## Cu2Co4O9 in No. 165
ML-r2SCAN+U results
predicted band gap with SOC: 0.76 eV

## SnCaSe2F in No. 129
ML-DFT-r2SCAN results
predicted band gap with SOC: 0.00 eV